Predictions of a model fitted to DFT for materials that may not exist (not calculations):

ML-r2SCAN+rVV10 with HSE06 band edges predicts that the ZnWO4(110)/Se(10-10) interface, fit 2 has a valence offset (film less substrate) of -3.02 eV.

ML-DFT (r2SCAN) predicts that the (100) face of AlPO4 (P21/c) has an ionization energy of 8.25 eV.

ML-r2SCAN+rVV10 predicts that amorphous Ge49Sb32As19 (remark: a learned potential made the glass) has a density of 5.59 g/cm³.

ML-r2SCAN+rVV10 predicts that Ce(111) on Ta-ended Ta2N(10−11) (ε-Fe2N structure) (remark: this method failed a lab check) has a work of separation of 3.63 J/m².

ML-HSE06 with spin–orbit coupling predicts that the Zn0.125Cd0.8125Mg0.0625Te/MgTe heterojunction, (001) orientation, at the in-plane lattice constant of Hg0.625Zn0.375Te (remark: this method failed a lab check) has an electron barrier from the first layer into the second of 0.92 eV.

ML-DFT (PBEsol) gives Cd3Fe2Co3B20Ru2 (R-3) a phonon-limited resistivity at 300 K of 41.1 μΩ cm.

ML-r2SCAN+rVV10 gives a Td-MoTe2 contact to 1L-PdS2 a unrelaxed work of separation of 0.28 J/m².

an ML model of the study of adsorption in HSE06+D4 (starting from r2SCAN's structures) predicts that the (110) face of SrAu4Ge2 (C2/m) has an adsorption energy of H by HSE06+D4 of -0.18 eV.

ML-r2SCAN+rVV10 gives Sn(100)/B-terminated AlB2(10−14) (remark: this method failed a lab check) a work of separation of 1.35 J/m².

ML-DFT (r2SCAN) predicts that a Zr2Ni/Ge(110) Schottky junction has an interface energy of -0.59 J/m².

ML-r2SCAN+rVV10 with HSE06 band edges predicts that W(110)/MgWO4(010) has an electron barrier of 0.48 eV.

ML-r2SCAN+rVV10 predicts that amorphous SiO2-Al2O3-Na2O (25.7 mol% Al2O3 and 5.9 mol% Na2O, balance SiO2) (remark: a learned potential made the glass) has a formation energy of -3.02 eV/atom.

ML-r2SCAN+rVV10 with HSE06 band edges gives a Nd_Sr center in Sr3AlAs3 (Cmce) (in the growth regime where the defect forms most readily) (remark: further charges may be stable) a formation energy with Fermi level in mid gap of 0.44 eV.

ML-DFT (r2SCAN) gives Sr2IrAuC (Imm2) a plasma frequency of 4.47 eV.

ML-DFT (r2SCAN) predicts that ThHf3 (Cmcm) has an estimated band gap of 0.00 eV.

ML-r2SCAN+rVV10 predicts that hexagonal BN(0001)/LaGa2(10-11), fit 3 (remark: this method failed a lab check) has a work of separation of 0.41 J/m².

ML-DFT (r2SCAN) predicts that the (130) face of SrSm2O4 (Cmcm) has an adsorption energy of O by r2SCAN of 1.92 eV.

ML-DFT (r2SCAN) gives the (001) face of SrSn4Te5 (Immm) an ionization energy of 4.43 eV.

ML-r2SCAN+rVV10 with HSE06 band edges predicts that a film of Zr(0001) on Nd2O3(0001) (remark: this method failed a lab check; 4f levels left out) has an electron barrier of 1.01 eV.

ML-DFT (r2SCAN) predicts that NiBe2 (Fd-3m) has a phonon-limited resistivity at 300 K of 9.7 μΩ cm.

ML-DFT (r2SCAN) gives Y2InGe2 (P4/mbm) a plasma frequency of 3.58 eV.

ML-r2SCAN with HSE06 band edges predicts that a Re3B/Si(111) Schottky junction (remark: this method failed a lab check) has an electron barrier of 0.54 eV.

ML-RPBE predicts that the (10-10) face of Sc3AuAl3B2 (P-62m) has an adsorption energy of H by RPBE of -0.76 eV.

ML-DFT (r2SCAN) gives the (210) face of RhCd (Pnma) a work function of 4.46 eV.

ML-r2SCAN with HSE06 band edges predicts that an Al_Sn center in dolomite-type MgSn(BO3)2 (in the growth regime where the defect forms most readily) (remark: further charges may be stable) has a formation energy with Fermi level in mid gap of 0.45 eV.

ML-DFT (r2SCAN) gives Zn4Sc (R-3m) an estimated band gap of 0.00 eV.

ML-DFT (r2SCAN) gives a PtV/HfO2 gate stack (remark: a learned potential made the glass) a unrelaxed work of separation of 2.92 J/m².

an ML model of a dielectric-dependent hybrid with spin–orbit coupling predicts that SrZrO3/BaHf0.75Sn0.25O3 on PbHfO3(001) (remark: this method failed a lab check) has a hole barrier from the first layer into the second of -0.03 eV.

ML-DFT (r2SCAN) predicts that K4AgPO4 (P21/m) has a shear modulus of 12.0 GPa.

ML-DFT (r2SCAN) gives a Sc5Si3/BeTe(110) Schottky junction an interface energy of -0.13 J/m².

ML-r2SCAN+rVV10 with HSE06 band edges gives a film of MoP(10-11) on ilmenite-type CaSnO3(0001) (remark: this method failed a lab check) an electron barrier of 0.41 eV.

ML-r2SCAN, quasi-harmonic to first order gives Pb3Sb8 (R-3m) a mean linear thermal expansion at 300 K by r2SCAN of 15.5 10⁻⁶/K.